Machine-learning estimates, not calculations

According to ML-estimated DFT (r2SCAN), migration of the tantalum interstitial in tetragonal SnO [No. 129] (5+ charge state) has a migration barrier of 1.45 eV.
According to surrogate hybrid DFT (HSE06), Bi migration by the vacancy mechanism in C [Fd-3m] (diamond-cubic, on C's site, paired with a vacancy of C, charge +1) has a migration barrier of 11.13 eV.
According to ML-predicted hybrid DFT (HSE06), the iron–vacancy pair moving on the silicon sublattice in diamond-cubic Si [No. 227] (neutral charge state) has a migration barrier of 1.32 eV.
According to estimated DFT (r2SCAN), the lanthanum–vacancy pair moving on the rhodium sublattice in fcc Rh [No. 225] has a migration barrier of 2.22 eV.
At the surrogate hybrid DFT (HSE06) level, migration of the chromium interstitial in bulk 2H-WSe<sub>2</sub> [No. 194] (1+ charge state) shows a migration barrier of 0.98 eV.
At the surrogate hybrid DFT (HSE06) level, migration of the arsenic interstitial in fluorite-type CaF<sub>2</sub> [No. 225] (3+ charge state) shows a migration barrier of 2.03 eV.
At the ML-predicted DFT (r2SCAN) level, migration of the molybdenum interstitial in wurtzite BeO [No. 186] (neutral charge state) shows a migration barrier of 1.5 eV.
At the ML-estimated DFT (r2SCAN) level, migration of the aluminum interstitial in zircon-type ZrSiO<sub>4</sub> [No. 141] (1+ charge state) shows a migration barrier of 1.31 eV.
At the ML-predicted hybrid DFT (HSE06) level, migration of the germanium interstitial in zinc blende InP [No. 216] (2- charge state) shows a migration barrier of 1.24 eV.
At the ML-hybrid DFT (HSE06) level, W migration by the interstitial mechanism in GeO2 [P3121] (α-quartz, charge +4) shows a migration barrier of 1.54 eV.
At the estimated DFT (r2SCAN) level, Mg migration by the vacancy mechanism in SiC [F-43m] (3C, on C's site, paired with a vacancy of C, charge -1) shows a migration barrier of 5.13 eV.
At the ML-predicted DFT (r2SCAN) level, the silicon–vacancy pair moving on the phosphorus sublattice in zinc blende GaP [No. 216] (2- charge state) shows a migration barrier of 2.87 eV.
According to estimated DFT (r2SCAN), migration of the manganese interstitial in wurtzite AlN [No. 186] (2+ charge state) has a migration barrier of 2.08 eV.
According to ML-estimated hybrid DFT (HSE06), Mn migration by the interstitial mechanism in ZnTe [F-43m] (zinc-blende, charge +2) has a migration barrier of 0.66 eV.
At the estimated DFT (r2SCAN) level, migration of the arsenic interstitial in monoclinic ZrO<sub>2</sub> [No. 14] (1+ charge state) shows a migration barrier of 2.77 eV.
At the estimated DFT (r2SCAN) level, migration of the boron interstitial in orthorhombic Si<sub>2</sub>N<sub>2</sub>O [No. 36] (1+ charge state) shows a migration barrier of 1.52 eV.